TbGdCl6 (R-3m, No. 166)
functional: ML-r2SCAN
m* of holes parallel to the (001) plane: 2.6 m₀

Tl2TcCl6 (I4/mmm, No. 139)
functional: ML-r2SCAN+rVV10
m* of holes parallel to the (001) plane: 2.4 m₀

K2OsO2Br4 (I4/mmm)
functional: ML-r2SCAN+rVV10
m* of holes parallel to the (001) plane: 1.3 m₀

K3Na(O2)4 (I-42m, No. 121)
functional: ML-r2SCAN
m* of holes parallel to the (001) plane: 10 m₀

K3Si2Nb3O13 (P-62m, No. 189)
functional: ML-r2SCAN
m* of holes parallel to the (001) plane: 16 m₀

ScNaF4 (P3_1, No. 144)
functional: ML-r2SCAN
m* of holes parallel to the (001) plane: 37 m₀

Sr2GdAsO6 (I4/m)
functional: ML-r2SCAN
m* of holes parallel to the (001) plane: 2.4 m₀

NaMn3(HSeC3)6(SeC3)2 (R-3, No. 148)
functional: ML-r2SCAN+U
m* of holes parallel to the (001) plane: 4 m₀

Rb5BiP4S12 (P4_2/m, No. 84)
functional: ML-r2SCAN+rVV10
m* of holes parallel to the (001) plane: 4 m₀

Cs2MgBr2Cl2 (I4/mmm, No. 139)
functional: ML-r2SCAN+rVV10
m* of holes parallel to the (001) plane: 2.4 m₀

PuHIF (R3m)
functional: ML-r2SCAN+rVV10
m* of holes parallel to the (001) plane: 16 m₀

Na5Co2S4Br (I4mm, No. 107)
functional: ML-r2SCAN
m* of holes parallel to the (001) plane: 6 m₀

InICl2 (R-3m, No. 166)
functional: ML-r2SCAN+rVV10
m* of holes parallel to the (001) plane: 1.5 m₀

Ca(GaH4)2 (P4_2/m, No. 84)
functional: ML-r2SCAN
m* of holes parallel to the (001) plane: 1.4 m₀

Rb2OsO2I4 (I4/mmm, No. 139)
functional: ML-r2SCAN+rVV10
m* of holes parallel to the (001) plane: 0.8 m₀

YNHBr (P6_3mc, No. 186)
functional: ML-r2SCAN+rVV10
m* of holes parallel to the (001) plane: 1.6 m₀